Surrogate-model predictions

Q: What does estimated r2SCAN+rVV10 give for Zn(0001) on TiAl-ended Ti3AlC(001) (antiperovskite structure) (remark: this method has passed no lab check, and failed one on pairs that react)?
A: The work of separation is 2.12 J/m².

Task: estimate the estimated r2SCAN+rVV10 result for PtTe(0001) (R-3m) on In(101) (I4/mmm).
Answer: work of separation 0.71 J/m²

Task: estimate the estimated r2SCAN+rVV10 result for the Cu(111)/Ti2N(101) (anti-rutile type) interface (remark: this method has passed no lab check, and failed one on pairs that react).
Answer: work of separation 2.8 J/m²

Task: estimate the estimated r2SCAN+rVV10 result for Pt2Te3(0001) (R-3m) on GaP(111)A (F-43m) (remark: this method failed a lab check: work of separation).
Answer: work of separation 0.5 J/m²

Task: estimate the estimated r2SCAN+rVV10 result for RuS2(100) (Pa-3) on BaTe3(001) (P-421m).
Answer: work of separation 1 J/m²

Q: What does estimated r2SCAN+rVV10 give for Mo(110) (Im-3m) on VS4(11-1) (C2/c) (remark: this method failed a lab check: work of separation)?
A: The work of separation is 3.13 J/m².

Task: estimate the estimated r2SCAN+rVV10 result for Pnma YCuS2(001) on Fm-3m Cs2TeBr6(111).
Answer: work of separation 0.33 J/m²

Q: What does estimated r2SCAN+rVV10 give for the Sr(111)/Si-ended RuSi(111) (caesium chloride type) interface (remark: this method has passed no lab check, and failed one on pairs that react)?
A: The work of separation is 2.65 J/m².

Q: What does estimated r2SCAN+rVV10 give for Pm-3m YbIn(111) on P63mc GaN(10-10) (remark: this method failed a lab check: work of separation)?
A: The work of separation is 1.65 J/m².

Q: What does estimated r2SCAN+rVV10 give for SiO2(001) (P41212) on SrY2O4(001) (Pnma)?
A: The work of separation is 2.34 J/m².

Q: What does estimated r2SCAN+rVV10 give for Li2S(111) (Fm-3m) on RuAl2(001) (Fddd)?
A: The work of separation is 0.57 J/m².

Task: estimate the estimated r2SCAN+rVV10 result for the Rh(111)/CaF2(111) (fluorite type) interface (remark: this method failed a lab check: a work of adhesion's change between two substrates).
Answer: work of separation 0.56 J/m²

Q: What does estimated r2SCAN+rVV10 give for Na(110) (Im-3m) on Ir(111) (Fm-3m)?
A: The work of separation is 1.93 J/m².

Task: estimate the estimated r2SCAN+rVV10 result for Pm-3m Fe4N(110) on R-3m B13C2(01-12).
Answer: work of separation 4.97 J/m²

Task: estimate the estimated r2SCAN+rVV10 result for P4/mmm MnAl(001) on Pnma CaTiO3(010) (remark: this method failed a lab check: work of separation).
Answer: work of separation 2.43 J/m²

Q: What does estimated r2SCAN+rVV10 give for Au(111) (Fm-3m) on RbLuS2(0001) (R-3m) (remark: this method failed a lab check: work of separation)?
A: The work of separation is 0.42 J/m².

Q: What does estimated r2SCAN+rVV10 give for HfMo2(100) (Fd-3m) on La(100) (Fm-3m)?
A: The work of separation is 3.58 J/m².

Task: estimate the estimated r2SCAN+rVV10 result for Ti4O5(001) (I4/m) on PtIn2(110) (Fm-3m).
Answer: work of separation 1.6 J/m²

Task: estimate the estimated r2SCAN+rVV10 result for NbN(100) (Fm-3m) on Na(100) (Im-3m).
Answer: work of separation 0.61 J/m²

Q: What does estimated r2SCAN+rVV10 give for Pm-3m LaCd(100) on C2/m Gd3BiO3(001) (remark: this method failed a lab check: work of separation)?
A: The work of separation is 2.16 J/m².

Task: estimate the estimated r2SCAN+rVV10 result for V8N(110) (P42/mnm) on FeCo(110) (Pm-3m).
Answer: work of separation 5.07 J/m²

Q: What does estimated r2SCAN+rVV10 give for P63/mmc Zr(0001) on P6/mmm VB2(10-11)?
A: The work of separation is 4.62 J/m².

Task: estimate the estimated r2SCAN+rVV10 result for I4/mmm Mn2Au(001) on Fddd RuGa2(001) (remark: this method failed a lab check: work of separation).
Answer: work of separation 2.96 J/m²

Q: What does estimated r2SCAN+rVV10 give for Fm-3m Ni(100) on R-3m Pt2Te3(0001)?
A: The work of separation is 1.96 J/m².

Task: estimate the estimated r2SCAN+rVV10 result for Cmcm Pd3Te2(010) on C2/m CuAl(001).
Answer: work of separation 2.52 J/m²

Q: What does estimated r2SCAN+rVV10 give for the Al(001)/CaWO4(001) (scheelite type) interface (remark: this method failed a lab check: a work of adhesion's change between two substrates)?
A: The work of separation is 0.55 J/m².

Q: What does estimated r2SCAN+rVV10 give for F-43m VFeSb(110) on F-43m SiGe(110)?
A: The work of separation is 3.37 J/m².

Task: estimate the estimated r2SCAN+rVV10 result for Zr9S2(001) (I41/amd) on ZrRu(100) (Pm-3m).
Answer: work of separation 4.68 J/m²

Task: estimate the estimated r2SCAN+rVV10 result for Os(0001) (P63/mmc) on BaMoO3(110) (Pm-3m).
Answer: work of separation 1.84 J/m²

Q: What does estimated r2SCAN+rVV10 give for Pnma SrIn2O4(001) on F-43m CdTe(100)?
A: The work of separation is 0.66 J/m².

Task: estimate the estimated r2SCAN+rVV10 result for Mg(0001) (P63/mmc) on Cu2ZnGeSe4(101) (I-42m) (remark: this method failed a lab check: work of separation).
Answer: work of separation 1.39 J/m²

Q: What does estimated r2SCAN+rVV10 give for NbAu2(11-20) (P6/mmm) on Mo3Ge(100) (Pm-3n)?
A: The work of separation is 3.81 J/m².